Machine-learning estimates, not calculations

## 4H-SiC (P63mc), vanadium (V, which isn't a vacancy) on C's site next to interstitial Cl
ML-estimated HSE06 hybrid DFT results
binding energy (positive if they attract) (Fermi level at mid-gap): 0.72 eV

## monoclinic zirconium(IV) oxide, Ba incorporated on the Zr sublattice adjacent to Se incorporated on the O sublattice (BaZr–SeO)
ML-predicted HSE06 hybrid DFT results
binding energy (positive if they attract) (between neutral defects): 1.94 eV

## monoclinic gallium sesquioxide, Zr incorporated on the Ga sublattice adjacent to Zr incorporated on the Ga sublattice (ZrGa–ZrGa)
ML-estimated HSE06 hybrid DFT results
binding energy (positive if they attract) (Fermi level at the host's own trapped hole's level): -0.31 eV

## alpha-quartz silicon(IV) oxide, Mg incorporated on the Si sublattice adjacent to Fe in an interstitial position (Mg_Si–Fe_i)
estimated HSE06 hybrid DFT results
binding energy (positive if they attract) (Mg_Si(-1) + Fe_i(+1) → Mg_Si–Fe_i(0)): 3.16 eV

## zinc-blende ZnSe (F-43m), Fe on Zn's site next to Zr on Zn's site
ML-HSE06 hybrid DFT results
binding energy (positive if they attract) (Fe_Zn(0) + Zr_Zn(0) → Fe_Zn–Zr_Zn(0)): 0.23 eV

## α-aluminum(III) oxide, B incorporated on the Al sublattice adjacent to a missing O atom (BAl–VO)
surrogate HSE06 hybrid DFT results
binding energy (positive if they attract) (B_Al(-2) + v_O(0) → B_Al–v_O(-2)): 1.27 eV

## h-boron nitride (P6_3/mmc), Ga incorporated on the B sublattice adjacent to Sb incorporated on the B sublattice (GaB–SbB)
estimated HSE06 hybrid DFT results
binding energy (positive if they attract) (Fermi level at the valence band's top): 0.08 eV

## diamond cubic Si (Fd-3m), Ag on Si's site next to Au on Si's site
ML-HSE06 hybrid DFT results
binding energy (positive if they attract) (between neutral defects): 1.72 eV

## monoclinic hafnium(IV) oxide (P2_1/c), Nb incorporated on the Hf sublattice adjacent to P incorporated on the Hf sublattice (NbHf–PHf)
ML-HSE06 hybrid DFT results
binding energy (positive if they attract) (between neutral defects): 0.43 eV

## sinoite (disilicon dinitride oxide), Ca incorporated on the Si sublattice adjacent to antisite N on the O sublattice (CaSi–NO)
ML-estimated HSE06 hybrid DFT results
binding energy (positive if they attract) (Ca_Si(0) + N_O(0) → Ca_Si–N_O(0)): 1.57 eV

## gallium mononitride, As incorporated on the N sublattice adjacent to Y incorporated on the Ga sublattice (AsN–YGa)
estimated HSE06 hybrid DFT results
binding energy (positive if they attract) (As_N(+1) + Y_Ga(0) + 3 h⁺ → As_N–Y_Ga(+4)): 0.01 eV

## tungstenite (tungsten(IV) sulfide) (P6_3/mmc), Zr incorporated on the W sublattice adjacent to K in an interstitial position (Zr_W–K_i)
estimated HSE06 hybrid DFT results
binding energy (positive if they attract) (Fermi level at mid-gap): 0.98 eV

## hafnium zirconate (Pc), Cu incorporated on the Zr sublattice adjacent to W incorporated on the Hf sublattice (CuZr–WHf), ordered arrangement of the alloy atoms
surrogate HSE06 hybrid DFT results
binding energy (positive if they attract) (Cu_Zr(-3) + W_Hf(0) → Cu_Zr–W_Hf(-3)): 0.26 eV

## rutile tin(IV) oxide (P4_2/mnm), B incorporated on the Sn sublattice adjacent to F incorporated on the O sublattice (BSn–FO)
ML-predicted HSE06 hybrid DFT results
binding energy (positive if they attract) (Fermi level at the conduction band's bottom): 1.15 eV

## cubic yttrium sesquioxide, Hf incorporated on the Y sublattice adjacent to Li in an interstitial position (Hf_Y–Li_i)
ML-predicted HSE06 hybrid DFT results
binding energy (positive if they attract) (Hf_Y(0) + Li_i(0) → Hf_Y–Li_i(0)): 0.47 eV

## hafnon (hafnium(IV) silicate), Be incorporated on the Hf sublattice adjacent to N in an interstitial position (Be_Hf–N_i)
ML-predicted HSE06 hybrid DFT results
binding energy (positive if they attract) (Fermi level at the valence band's top): 2.74 eV

## aluminium nitride, Ga incorporated on the Al sublattice adjacent to Be in an interstitial position (Ga_Al–Be_i)
ML-HSE06 hybrid DFT results
binding energy (positive if they attract) (Fermi level at the valence band's top): 0.14 eV

## beta-Si3N4 (P63/m), S on N's site next to a vacancy of Si
ML-predicted HSE06 hybrid DFT results
binding energy (positive if they attract) (Fermi level at the valence band's top): 3.64 eV

## alpha-quartz GeO2 (P3121), Mg on Ge's site next to W on Ge's site
surrogate HSE06 hybrid DFT results
binding energy (positive if they attract) (Mg_Ge(-2) + W_Ge(+1) → Mg_Ge–W_Ge(-1)): 1.95 eV

## germanium, Fe substitutional adjacent to a Sn substitutional (FeGe–SnGe)
estimated HSE06 hybrid DFT results
binding energy (positive if they attract) (Fe_Ge(0) + Sn_Ge(0) → Fe_Ge–Sn_Ge(0)): 0.02 eV